# Output of a DFT surrogate for materials that may not exist

| Crystal | Space group | Theory | Maximum IR mode intensity [km/mol] |
|---|---|---|---|
| Ga2 Ni2 O5 | Pna2₁ | ML-r²SCAN and HSE06 | 741 |
| Ca2 Mg1 Mo1 N4 | Pmn2₁ | ML-r²SCAN | 2127 |
| H10 Ir1 Na3 Sc1 V1 | P6₃/mmc | ML-r²SCAN | 4144 |
| As1 O10 Sn3 Ti1 | P-1 | ML-r²SCAN+U and HSE06 | 2642 |
| Ba6Sc2Al4O15 | C2 | ML-r²SCAN | 2163 |
| C₂₈H₂₆N₄O₁₀S₂ | P-1 | ML-r²SCAN+U | 3681 |
| Ba2 Cr2 Mo1 O6 | C2/m | ML-r²SCAN and HSE06 | 2107 |
| Ga1 Mg1 O3 Rb1 | Cm | ML-r²SCAN+rVV10 and r²SCAN | 513 |
| Ga3 N5 Sr3 | C2/c | ML-r²SCAN | 1647 |
| aluminum vanadate (AlVO₄) | P2₁/c | ML-PBEsol+U | 1294 |
| Cd1 F2 N1 | P-3m1 | ML-r²SCAN+U+rVV10 and HSE06 | 277 |
| Mg1 N4 Si1 Sr3 | Pnna | ML-r²SCAN | 1366 |
| Bi2 Ge1 O5 | C2/c | ML-r²SCAN | 1027 |
| GaCl2 | Pnna | ML-r²SCAN+rVV10 and r²SCAN | 121 |
| Hg2 Se3 Sn1 | Imm2 | ML-r²SCAN+rVV10 and r²SCAN | 326 |
| Mg3 O1 Si1 | Imma | ML-r²SCAN | 883 |
| potassium hexachloropalladate(IV) (K₂PdCl₆) | Fm-3m | ML-r²SCAN+rVV10 and r²SCAN | 372 |
| B1 Ge1 Na1 P1 Sb1 | Ia-3 | ML-r²SCAN+rVV10 and r²SCAN | 736 |
| Li2 O2 Sr1 | I4/mmm | ML-r²SCAN | 1056 |
| Cu2 O8 Pt3 | C2/m | ML-PBEsol+U | 1249 |
| Be5 S4 Se1 | R3m | ML-r²SCAN+rVV10 and r²SCAN | 2438 |
| Fr2 S2 Te1 | Cmc2₁ | ML-r²SCAN+rVV10 and r²SCAN | 358 |
| Cd4Te3Se | P-43m | ML-r²SCAN+rVV10 and r²SCAN | 615 |
| B1 Hf3 N5 | Pbam | ML-r²SCAN | 3501 |